Surrogate-model predictions

ML-predicted HSE06 predicts that Ga on W's site next to interstitial Ni in 2H-WS2 (P63/mmc) has a complex binding energy (Ga_W²⁻ + Niᵢ⁺ ⇌ (Ga_W–Niᵢ)⁻, positive if bound) of 1.38 eV.
ML-estimated HSE06 gives the Sr–Ta complex (SrCe–TaCe) in ceria (CeO₂) (Fm-3m, cubic) a complex binding energy (Sr_Ce²⁻ + Ta_Ce⁰ ⇌ (Sr_Ce–Ta_Ce)²⁻, positive if bound) of 0.33 eV.
estimated HSE06 predicts that Mo on Ga's site next to interstitial Co in zinc-blende GaAs (F-43m) has a complex binding energy (Mo_Ga⁻ + Coᵢ⁺ ⇌ (Mo_Ga–Coᵢ)⁰, positive if bound) of 0.68 eV.
ML-HSE06 predicts that the Cr–Ni complex (Crᵢ–Niᵢ) in monoclinic hafnium oxide (P2₁/c, monoclinic) has a complex binding energy (Crᵢ²⁺ + Niᵢ²⁺ ⇌ (Crᵢ–Niᵢ)⁴⁺, positive if bound) of -0.55 eV.
ML-HSE06 gives the Al–Na complex (AlGa–NaGa) in cubic gallium phosphide a complex binding energy (n-type limit, E_F = E_c, positive if bound) of 0.03 eV.
surrogate HSE06 predicts that the Sb–Sc complex (SbZr–ScZr) in ordered Hf₀.₅Zr₀.₅O₂ (Pc, monoclinic) (an ordered alloy) has a complex binding energy (Sb_Zr⁺ + Sc_Zr⁰ ⇌ (Sb_Zr–Sc_Zr)⁺, positive if bound) of 0.09 eV.
ML-HSE06 gives Sc on Al's site next to a vacancy of O in alpha-Al2O3 (R-3c) a complex binding energy (Sc_Al⁰ + V_O²⁺ ⇌ (Sc_Al–V_O)²⁺, positive if bound) of 0.36 eV.
ML-HSE06 gives the S–F complex (S_Ge–Fᵢ) in zinc-blende Si₀.₅Ge₀.₅ (an ordered alloy) a complex binding energy (E_F = E_v + E_g/2, positive if bound) of 1.23 eV.
ML-predicted HSE06 gives Li on Zn's site next to Y on Zn's site in wurtzite ZnO (P63mc) a complex binding energy (Li_Zn⁻ + Y_Zn⁺ ⇌ (Li_Zn–Y_Zn)⁰, positive if bound) of 0.62 eV.
ML-estimated HSE06 predicts that the La–Zr complex (LaAl–ZrAl) in 2H-aluminum nitride has a complex binding energy (La_Al⁰ + Zr_Al⁺ ⇌ (La_Al–Zr_Al)⁺, positive if bound) of 0.13 eV.
surrogate HSE06 gives the Sr–Zn complex (SrY–ZnY) in bixbyite yttrium oxide a complex binding energy (Sr_Y⁻ + Zn_Y⁰ ⇌ (Sr_Y–Zn_Y)⁻, positive if bound) of 0.4 eV.
ML-HSE06 predicts that the N–Zn complex (NC–ZnC) in diamond (carbon) has a complex binding energy (N_C⁺ + Zn_C⁻ ⇌ (N_C–Zn_C)⁰, positive if bound) of 3.6 eV.
ML-HSE06 predicts that the La–Li complex (La_B–Liᵢ) in boron nitride (F-43m, cubic) has a complex binding energy (La_B⁰ + Liᵢ⁻ ⇌ (La_B–Liᵢ)⁻, positive if bound) of 1.6 eV.
surrogate HSE06 predicts that the H–Na complex (Hᵢ–Naᵢ) in zinc-blende ZnSe (F-43m, cubic) has a complex binding energy (Hᵢ⁺ + Naᵢ⁺ ⇌ (Hᵢ–Naᵢ)²⁺, positive if bound) of -0.26 eV.
ML-HSE06 predicts that C on Te's site next to Cl on Te's site in zinc-blende CdTe (F-43m) has a complex binding energy (C_Te⁰ + Cl_Te⁺ ⇌ (C_Te–Cl_Te)⁺, positive if bound) of 0.26 eV.
ML-predicted HSE06 predicts that the Cl–Fe complex (Cl_C–Feᵢ) in 4H-silicon carbide has a complex binding energy (Cl_C³⁺ + Feᵢ⁺ ⇌ (Cl_C–Feᵢ)⁴⁺, positive if bound) of -1.74 eV.
ML-predicted HSE06 predicts that the P–Sn complex (PSe–SnW) in 2H-tungsten diselenide (P6₃/mmc, hexagonal) has a complex binding energy (P_Se⁻ + Sn_W²⁻ ⇌ (P_Se–Sn_W)³⁻, positive if bound) of -0.98 eV.
ML-estimated HSE06 predicts that the F–Sc complex (FO–ScAl) in rhombohedral lanthanum aluminate has a complex binding energy (F_O⁺ + Sc_Al⁺ ⇌ (F_O–Sc_Al)²⁺, positive if bound) of 0.06 eV.
estimated HSE06 predicts that N on O's site next to Se on O's site in monoclinic ZrO2 (P21/c) has a complex binding energy (N_O²⁺ + Se_O⁺ ⇌ (N_O–Se_O)³⁺, positive if bound) of 1.53 eV.
estimated HSE06 gives the C–Se complex (CO–SeO) in quartz (silica) (P3₂21, trigonal) a complex binding energy (C_O⁺ + Se_O⁰ ⇌ (C_O–Se_O)⁺, positive if bound) of 2.2 eV.
ML-HSE06 predicts that the C interstitial adjacent to the vanadium interstitial in diamond cubic silicon (Fd-3m, cubic) has a complex binding energy (neutral pair from neutral constituents, positive if bound) of 2.29 eV.
ML-predicted HSE06 predicts that the As–P complex (AsN–PSi) in β-silicon nitride has a complex binding energy (As_N⁺ + P_Si⁺ ⇌ (As_N–P_Si)²⁺, positive if bound) of -0.21 eV.
ML-estimated HSE06 gives the C–Hf complex (CGa–HfGa) in wurtzite gallium nitride a complex binding energy (C_Ga⁺ + Hf_Ga⁺ + 2 e⁻ ⇌ (C_Ga–Hf_Ga)⁰, positive if bound) of 0.73 eV.
surrogate HSE06 predicts that the Bi–Ni complex (Bi_Ge–Niᵢ) in germanium-I has a complex binding energy (neutral pair from neutral constituents, positive if bound) of -0.1 eV.
ML-predicted HSE06 gives the Li–Fe complex (Li_Si–Feᵢ) in sinoite (disilicon dinitride oxide) a complex binding energy (neutral pair from neutral constituents, positive if bound) of 4.92 eV.
ML-estimated HSE06 predicts that B on Ga's site next to Sr on Ga's site in CuAu-I ordered InGaAs2 (P-4m2) (an ordered alloy) has a complex binding energy (neutral pair from neutral constituents, positive if bound) of 0.44 eV.
surrogate HSE06 gives the B–Mn complex (BIn–MnGa) in IGZO (P2/m, monoclinic) (an ordered alloy) a complex binding energy (B_In⁰ + Mn_Ga⁺ ⇌ (B_In–Mn_Ga)⁺, positive if bound) of 0.25 eV.
ML-HSE06 gives the Sn–Y complex (SnGa–YGa) in β-gallium oxide a complex binding energy (Sn_Ga⁺ + Y_Ga⁰ ⇌ (Sn_Ga–Y_Ga)⁺, positive if bound) of -0.03 eV.
estimated HSE06 predicts that substitutional barium on the beryllium site next to substitutional silver on the beryllium site in wurtzite beryllium monoxide has a complex binding energy (Ag_Be⁰ + Ba_Be⁰ ⇌ (Ag_Be–Ba_Be)⁰, positive if bound) of 0.71 eV.
ML-HSE06 predicts that F on O's site next to Zr on Sr's site in tetragonal SrTiO3 (I4/mcm) has a complex binding energy (neutral pair from neutral constituents, positive if bound) of -0.07 eV.
ML-estimated HSE06 predicts that the S–Be complex (S_O–Beᵢ) in tetragonal rutile tin dioxide has a complex binding energy (S_O²⁺ + Beᵢ²⁺ ⇌ (S_O–Beᵢ)⁴⁺, positive if bound) of -0.97 eV.